Predictions of a model fitted to DFT for possibly hypothetical materials (not simulated directly).

ML-r2SCAN meta-GGA run on Mn6P4Rh (P-6m2) finished: Poisson's coefficient ν = 0.235
ML-r2SCAN meta-GGA run on La3Fe2Co2BC (P4/mmm) finished: maximum atomic magnetic moment μ_max = 2.27 Bohr magnetons
ML-r2SCAN meta-GGA run on AsPPd10Ti4 (Pbam) finished: ρ0 × λ = 30.5 ×10⁻¹⁶ Ω m²
ML-r2SCAN meta-GGA run on BaSbSe6Ta (P-3m1) finished: worst-axis ρ0λ = 299 ×10⁻¹⁶ Ω m²